# Surrogate-model predictions (not calculations)

Hf5Zr5Te5As3O2 in No. 35; ML-r2SCAN+rVV10; bulk modulus K: 97 GPa
Al5ZnGeN7 in R3m; ML-r2SCAN; directionally averaged lattice thermal conductivity κl at 300 K for a monoisotopic composition (Peierls–Boltzmann equation, r2SCAN): 87 W/(m K)
inverse spinel MgIn2O4 in No. 74, (001) surface plane; ML-r2SCAN+U; surface formation energy: 1.4 J/m^2
Ni (001)/MgGa2O4 (001) interface; ML-r2SCAN+rVV10 with HSE06 band edges; n-type barrier height: 1.6 eV
CdAl2Te4 in I-42m, (001) surface; an ML model of the study of adsorption in HSE06+D4 (starting from r2SCAN+rVV10's structures); HSE06+D4 adsorption energy of sulfur: 0.4 eV
Cd (0001)/1L-ZrS2; ML-r2SCAN+rVV10; unrelaxed W_sep: 0.6 J/m^2
BL TiNBr; ML-r2SCAN+rVV10 (remark: this method failed a lab check); W_sep: 0.25 J/m^2
Na2Cr2TiSe6 in C2/m, neutral Se vacancy, Se-rich; ML-r2SCAN; formation energy: 2.6 eV
R-3m B6O(10-11) on F-43m InP(100); ML-r2SCAN+rVV10 with HSE06 band edges; valence band step from InP to B6O: -0.4 eV
Li5NBr2 in No. 166, at 300 K; ML-r2SCAN; κ_lat without phonon-isotope scattering: 2.0 W/(m K)
Cu48BP15 in No. 8; ML-PBEsol; bulk modulus K: 146 GPa
BL CoS; ML-r2SCAN+rVV10 (remark: this method failed a lab check); W_sep: 0.41 J/m^2
Ca4Mg4GaB7O20 in Cc, (201) surface; ML-r2SCAN; surface formation energy: 1.1 J/m^2
a-La24.9Sr10.2Si5.7O59.1; ML-r2SCAN (remark: a learned potential made the glass); estimated electronic band gap taking tail states into account: 3.8 eV
ordered Hg0.6Mg0.4Te in No. 2; ML-r2SCAN; estimated band gap: 0.8 eV
Ge/Zn0.8125Cd0.1875Se heterojunction, coherently strained to (110)-oriented Ge; ML-HSE06+SOC (remark: this method failed a lab check); valence band step from Zn0.8125Cd0.1875Se to Ge: 1.4 eV
Sr3Hf2In2Ga2Au4 in P1; ML-r2SCAN; estimated band gap: 0.0 eV
Ni5Si in No. 65; ML-r2SCAN (remark: without LO-TO splitting); highest Γ-point phonon frequency: 336 cm^-1
amorphous germanium-arsenic-sulfur (27 at.% Ge, 22 at.% As and 51 at.% S); ML-HSE06 (remark: a learned potential made the glass); estimated E_gap (excl. tail states): 2.4 eV
Ba4S2C in I41/amd, (100) surface; ML-r2SCAN; surface formation energy: 0.3 J/m^2
CaO in No. 225, Ni interstitial (Ni(i)); an ML model of the study of a defect (r2SCAN, against HSE06's band edges) (remark: further charges may be stable); E_f(defect) at EF = (EV + EC)/2 for the most favorable chemical potentials: 5.0 eV
Ni2GeO4 in Fd-3m, neutral O vacancy, O-rich; ML-r2SCAN; formation energy: 4.2 eV
Ca2Pd2Sn in No. 127; ML-r2SCAN; bulk modulus K: 66 GPa
Na2LiAsSe4 in No. 82, (110) surface plane, from the bulk band edges; ML-r2SCAN+rVV10; ionization potential: 5.3 eV
RhPd8Cu2 in No. 12; ML-r2SCAN; intraband plasma frequency: 4.0 eV
Na2Sc2NpS6 in No. 12; ML-r2SCAN+rVV10; bulk modulus K: 43 GPa
Ba3ZnNb2O9 in P-3m1, interstitial H; ML-HSE06 (remark: further charges may be stable); (0/1-) defect level above the top of the valence band: 4.1 eV
Cd5In2S8 in P21; ML-r2SCAN; formation energy: -0.8 eV/atom
BaZrSe3 in P63; ML-r2SCAN and r2SCAN+rVV10; high-frequency dielectric constant: 9
LiOF in No. 14, (100) surface plane; ML-r2SCAN; ionization potential: 6.5 eV
interface between PbSi3 and a-ZrO2; ML-r2SCAN (remark: a learned potential made the glass); rigid work of separation: 1.0 J/m^2
Sr3P4 in No. 43, Mn at the P position (MnP); ML-HSE06 (remark: further charges may be stable); (0/1-) defect level above the top of the valence band: 1.0 eV